According to ML-r2SCAN+rVV10, quasi-harmonic to first order, AlFrTe2 (I-42d, no. 122) has a mean linear thermal expansion at 300 K by r2SCAN of 17.8 10⁻⁶/K.
According to ML-HSE06, a (1 3 0)-oriented Al2BiO6Sc surface (Imm2, no. 44) (from the bulk band edges) has an ionization potential of 6.82 eV.
At the ML-r2SCAN+U level, CsCoScF6 (C2/m) shows a hole mass of 39 m_e.
According to ML-r2SCAN+rVV10, Bi3GaO21Sc9Sm (P2/c, no. 13) has a hole mass of 2.62 m_e.
At the ML-r²SCAN level, a (1 0 2)-oriented O5Ta2 surface (Pmmn, no. 59) (from the bulk band edges) shows an ionization potential of 7.10 eV.
At the ML-RPBE level, the (11-21) surface of Ni3Mg (P6322) shows an adsorption energy of H by RPBE of -0.66 eV.
According to ML-r2SCAN+rVV10, NaIn2NpCl6 (C2/m) has an electron effective mass of 2.16 m_e.
According to ML-r2SCAN+rVV10, SrMg2As2(0001) on a BaSnO3(110) substrate (remark: this method failed a lab check) has a work of separation of 1.22 J/m².
According to ML-HSE06+SOC, In0.25Al0.75As0.8125Sb0.1875/In0.625Al0.3125Ga0.0625As on GaSb(001) (remark: this method failed a lab check) has an electron barrier from the first layer into the second of -0.55 eV.
At the ML-r2SCAN+rVV10 with HSE06 band edges level, CaTiO3(001) covered by W(110) shows an electron barrier of 0.06 eV.
According to ML-r2SCAN+rVV10, R-3m B(11-20) on Pnma FeB(110) (remark: this method failed a lab check) has a work of separation of 3.51 J/m².
According to ML-r2SCAN with HSE06 band edges, CrSi on Si(111) (remark: this method failed a lab check) has an electron barrier of 0.49 eV.
According to ML-r²SCAN, a (1 1 1)-oriented Ca2O7Rh2 surface (Fd-3m, no. 227) has a surface energy of 1.12 J/m2.
At the ML model of the study of adsorption in HSE06+D4 (starting from r2SCAN's structures) level, a (1 0 0)-oriented GeO2 surface (I-4m2, no. 119) shows an adsorption energy of F by HSE06+D4 of 1.24 eV.
At the ML-r2SCAN+U level, BiO5PV (P-1, no. 2) shows a shear modulus of 48.9 GPa.
At the ML-HSE06 level, non-crystalline Si0.64Al0.31La0.05O0.99N0.56 (remark: a learned potential made the glass) shows a predicted gap with tail states of 4.43 eV.
According to ML-RPBE, the (20-1) surface of Cs2PbZn2Se4 (C2/m) has an adsorption energy of H by RPBE of 1.40 eV.
At the ML-r2SCAN+rVV10 level, the (01-15) surface of RaSrNBr (R-3m) shows a surface energy of 0.46 J/m2.
At the ML-HSE06 level, AlKO2 (R-3m, no. 166) shows an electronic permittivity of 2.95.
At the ML-r2SCAN+U level, O9Rh3Sr4 (P1, no. 1) shows a hole mass of 10.7 m_e.
According to ML-HSE06, non-crystalline Sn27Ga21S52 (at.%) (remark: a learned potential made the glass) has a predicted gap without tail states of 2.23 eV.
According to ML-PBEsol, Ba5Si3 (P4/ncc, no. 130) has a shear modulus of 14.6 GPa.
According to ML-r2SCAN+rVV10, BeO(11-20) on a V2O5(001) substrate (remark: this method failed a lab check) has a work of separation of 0.35 J/m².
According to ML-r2SCAN+rVV10, Ba6Bi4Sn (I-4, no. 82) has a bulk modulus of 26.9 GPa.
According to ML-r2SCAN+rVV10, Sb2TiY6 (P-62m, no. 189) has a shear modulus of 36.4 GPa.
At the ML-r²SCAN level, PdPtZr (Cmcm, no. 63) shows a bulk modulus of 184 GPa.
At the ML-r2SCAN with HSE06's shift level, non-crystalline SiO2–Al2O3–ZrO2 (66.3 mol% SiO2, 20.5 mol% Al2O3, 13.3 mol% ZrO2) (remark: a learned potential made the glass; this method failed a lab check) shows a predicted Tauc gap of 5.80 eV.
At the ML-r2SCAN+rVV10 with HSE06 band edges level, cubic GeTe(100) grown on ZrSe2(0001) shows a valence offset (film less substrate) of 0.87 eV.
According to ML-r2SCAN+rVV10, non-crystalline Al2O3–ZrO2–SiO2 (70.9 mol% Al2O3, 22.2 mol% ZrO2, 6.8 mol% SiO2) (remark: a learned potential made the glass) has a Young's modulus of 153 GPa.
At the ML-r²SCAN level, BaCoF6Zn (P3, no. 143) shows a static dielectric constant of 10.0.
According to ML-r²SCAN, Ag2BaS4Sn (P3_121, no. 152) (calculated at 300 K) has an isotopically pure lattice thermal conductivity of 0.58 W/(m K).
According to ML-r²SCAN, the ZnTe(001)–Sc5Si3 interface has an interface energy of -0.09 J/m².